Surrogate-model predictions

crystalline InGaZnO4, with Ga and Zn ordered in rows, Mn on Zn's site next to interstitial O / estimated HSE06 / binding energy for Mn_Zn(0) + O_i(-2) → Mn_Zn–O_i(-2): 0.31 eV
monoclinic HfO2 [P21/c], P on O's site next to Zr on Hf's site / ML-estimated HSE06 / stabilization energy of the pair in P_O(-1) + Zr_Hf(0) → P_O–Zr_Hf(-1): 0.07 eV
cubic In2O3, nearest-neighbor pair of a Hf atom occupying an In site and Fe substituting for In / ML-HSE06 / binding energy of the complex formed via Fe_In(+1) + Hf_In(+1) → Fe_In–Hf_In(+2): -0.19 eV
ceria (CeO2) [Fm-3m], substitutional Te on the O site immediately neighbouring the Ag-on-Ce substitution / estimated HSE06 / binding energy for all-neutral constituents: 3.43 eV
rutile GeO2 [P42/mnm], Ti on Ge's site next to interstitial Li / surrogate HSE06 / association energy for Ti_Ge(0) + Li_i(+1) → Ti_Ge–Li_i(+1): 0.07 eV
alpha-Ge, complex of antimony on the germanium site and a nitrogen interstitial / surrogate HSE06 / binding energy associated with Sb_Ge(+1) + N_i(+1) → Sb_Ge–N_i(+2): -0.05 eV
α-quartz SiO2, complex of one Be atom in place of a host Si atom and one Zr atom in place of a host Si atom at nearest-neighbour separation / estimated HSE06 / equilibrium binding energy at mid-gap: 0.27 eV
cubic diamond (C), Be_C-Cr_i complex / ML-predicted HSE06 / binding energy of the pair in charge state 0: 4.95 eV
periclase (MgO), 1NN complex of the Be_i defect with Sc on the Mg sublattice / ML-predicted HSE06 / binding energy for Sc_Mg(+1) + Be_i(+2) → Sc_Mg–Be_i(+3): -0.98 eV
hexagonal La2O3, Zr on the La sublattice immediately neighbouring interstitial H / surrogate HSE06 / binding energy with pair and constituents neutral: 3.49 eV
rutile TiO2, Nb_Ti substitution paired with zirconium in place of one titanium atom / ML-HSE06 / binding energy of the complex formed via Nb_Ti(+1) + Zr_Ti(0) → Nb_Ti–Zr_Ti(+1): -0.05 eV
zinc-blende GaP [F-43m], P vacancy beside Fe at a Ga site / estimated HSE06 / complex binding energy for total charge 0: 1.13 eV
3C-SiC [F-43m], B replacing a Si atom paired with Bi replacing a Si atom / ML-HSE06 / binding energy for B_Si(-1) + Bi_Si(+1) → B_Si–Bi_Si(0): 0.69 eV
cuprite Cu2O, Cd on Cu's site next to Cd on Cu's site / ML-HSE06 / binding energy (positive if they attract) (between neutral defects): 0.55 eV
cubic Sc2O3 [Ia-3], La_Sc-V_O complex / ML-HSE06 / binding energy for all-neutral constituents: 0.31 eV
Si-I, Na interstitial beside interstitial Na / ML-HSE06 / association energy for Na_i(+1) + Na_i(+1) → Na_i–Na_i(+2): -0.36 eV
zircon, ZrSiO4, Re substituting for Si paired with Y substituting for Zr / surrogate HSE06 / fixed-charge binding energy for Re_Si(+1) + Y_Zr(-1) → Re_Si–Y_Zr(0): 0.47 eV
wurtzite GaN [P63mc], first-neighbour pair formed by C substituting for N and a single Nb atom replacing Ga / ML-predicted HSE06 / neutral complex dissociation energy: 2.71 eV
monoclinic ZrO2, Ge_Zr-N_i complex / ML-predicted HSE06 / binding energy associated with Ge_Zr(0) + N_i(+2) → Ge_Zr–N_i(+2): 0.99 eV
HfZrO4 [Pc], nearest-neighbor pair of rhenium at a hafnium site and phosphorus at an oxygen site, an ordered alloy / ML-predicted HSE06 / binding energy when E_F lies at the host's own trapped hole's level: -3.16 eV
orthorhombic Si2N2O, single Cu interstitial and P substituting for Si on neighbouring sites / estimated HSE06 / fixed-charge binding energy (q = -2): 1.51 eV
2H-AlN, Mn on Al's site next to Sn on Al's site / ML-estimated HSE06 / binding energy when E_F lies at mid-gap: 0.61 eV
rutile SnO2 [P42/mnm], nearest-neighbour configuration of one Li atom in place of a host Sn atom and Si at a site normally held by Sn / estimated HSE06 / binding energy for all-neutral constituents: 1.11 eV
beta-Ga2O3 [C2/m], W occupying one Ga site immediately neighbouring La substituting for Ga / ML-HSE06 / energy lowering upon pairing, La_Ga(0) + W_Ga(+1) → La_Ga–W_Ga(+1): 0.09 eV
β-Si3N4 [P63/m], complex of a single Cr interstitial and P on the Si sublattice at nearest-neighbour separation / ML-HSE06 / binding energy of the pair in charge state -1: 2.54 eV
molybdenite (MoS2) [P63/mmc], Li on Mo's site next to Y on Mo's site / ML-predicted HSE06 / pair binding energy (Li_Mo(-1) + Y_Mo(-2) → Li_Mo–Y_Mo(-3)): 0.45 eV
cubic BAs [F-43m], V_B-Na_i complex / ML-HSE06 / binding energy with pair and constituents neutral: 2.48 eV
zinc-blende SiGe, Lu at a site normally held by Si immediately neighbouring the Ge vacancy, an ordered alloy / ML-HSE06 / binding energy of the neutral pair: 2.24 eV
zinc-blende InP [F-43m], interstitial C and Li occupying one In site side by side / ML-predicted HSE06 / binding energy (positive if they attract) (Li_In(0) + C_i(+2) → Li_In–C_i(+2)): 2.4 eV
wurtzite BeO [P63mc], Fe occupying one Be site as a nearest neighbour of the Hf_Be substitutional defect / surrogate HSE06 / neutral binding energy: 1.65 eV
bixbyite Y2O3, complex of C on the Y site and Hf substituting for Y / surrogate HSE06 / energy lowering upon pairing, C_Y(-1) + Hf_Y(+1) → C_Y–Hf_Y(0): 0.83 eV
θ-Al2O3, iron at an aluminum site paired with a vacancy on the aluminum site / ML-HSE06 / binding energy (positive if they attract) (between neutral defects): 0.52 eV